Estimates for ideal, clean interfaces

Task: estimate the surrogate r²SCAN+rVV10 result for NiSb2(010) on top of NaYS2(0001) (remark: this method failed a lab check: work of separation).
Answer: work of separation per unit area 0.4 J m-2

Task: estimate the surrogate r²SCAN+rVV10 result for NdGa2(10-12) on top of Zr2Si(101).
Answer: work of separation per unit area 2.7 J m-2

Q: What does surrogate r²SCAN+rVV10 give for a Cr(110)/fluorite-type CdF2(110) stack (remark: this method failed a lab check: a work of adhesion's change between two substrates)?
A: The interface separation energy is 2.3 J m-2.

Q: What does surrogate r²SCAN+rVV10 give for Ti2AlC(0001) on top of RuAl2(001) (remark: this method failed a lab check: work of separation)?
A: The work of separation per unit area is 4.3 J m-2.